Zr6Ge5 (Ibam) by ML-r2SCAN => electron-phonon resistivity at 300 K 146 uOhm cm
Li7BTa2O10 (P1) by ML-r2SCAN => predicted band gap 4.5 eV
film of HfSi2 on AlGaN2(10-10) by ML-r2SCAN => interfacial energy σ 0.7 J m⁻²
CsPSr2Ir6Si6 (C2/m) by ML-r²SCAN+rVV10 => bulk modulus 69 GPa
PbSnO3/KTaO3, (001) orientation, at the in-plane lattice constant of LaScO3 by an ML model of a dielectric-dependent hybrid with spin–orbit coupling (remark: this method failed a lab check) => VBO (PbSnO3 relative to KTaO3) 0.5 eV
KCdP (P4/nmm) by ML-HSE06 => predicted band gap 1.3 eV
Zr(0001) coating on ZrO2(110) (polar orthorhombic hafnia type) by ML-r²SCAN+rVV10 with HSE06 band edges => ΦBn 1.1 eV
InAlN2 (Pmc21), Mg dopant on an In site (Mg(In)) by ML-r²SCAN with HSE06 band edges (remark: further charges may be stable) => (0/−1) thermodynamic transition level above the valence band edge 0.5 eV
(221) Sc2WSi2 surface (P4/mbm) by ML-r2SCAN => work function 3.9 eV
Mg3Sc2YAg3F18 (P3) by ML-PBE0 => predicted band gap 5.9 eV
(211) ZnYCuS3 surface (Pnma) by ML-r²SCAN+rVV10 => ionization energy 5.2 eV
Ba7CaTi8O24 (P63/mmc) by ML-r²SCAN+U => valence-band hole effective mass 2.5 m₀
Ni5IrZn4 (P4/mmm) by ML-r2SCAN => formation energy from the elements -0.2 eV per atom
K2Sn2Se3 (Pmmn), neutral Se monovacancy (V(Se)), in the selenium-rich limit by ML-r2SCAN => formation energy 2.3 eV
Ag2F(01-11) on Ba4Sb2O(001) by ML-r²SCAN+rVV10 with HSE06 band edges (remark: this method failed a lab check) => ΦBn 0.7 eV
(010) Nd2Tm3Ti6Sb27Pt4 surface (C2/m) by ML-r2SCAN => work function 4.3 eV